Neural-network predictions for real and hypothetical materials (not calculations):

We ran ML-r²SCAN on Cs2KAlF6 [Fm-3m] and found that its high-frequency dielectric constant ε_∞ is 2.15. We ran ML-r²SCAN on Sc₆NS₅ (201) [C2/m, monoclinic] and found that its surface energy per unit area is 0.98 J m⁻². When bilayer RuGeS₃ is calculated with ML-r2SCAN+rVV10 (remark: this method failed a lab check), the ideal work of separation is 0.326 J m⁻². We ran ML-r²SCAN on an amorphous SiO₂–HfO₂ dielectric stack incorporating a layer of Ba–Th–O with cation fractions of 50% Ba and 50% Th (remark: a learned potential made the glass; this method failed a lab check; the HfO2 is largely crystalline) and found that its ΔV_T is -0.938 V. When H₂Cl [Pnnm, orthorhombic] is calculated with ML-r2SCAN+rVV10, the E_f is -0.40 eV per atom. We ran ML-r2SCAN+rVV10 on a TiB₂ (101̄2) [P6/mmm]/PbS (110) [Fm3̄m] junction (remark: this method failed a lab check) and found that its work of separation W_sep is 2.30 J m⁻². We ran ML-r²SCAN on La6Re2Mo4O21 [P-31m] and found that its bulk elastic modulus is 173 GPa. When the NaTaO₃/PbSn₀.₅Hf₀.₅O₃ heterojunction, pseudomorphic on LaInO₃(001) is calculated with an ML model of a dielectric-dependent hybrid+SOC (remark: this method failed a lab check), the hole barrier from NaTaO₃ into PbHf₀.₅Sn₀.₅O₃ is -0.54 eV.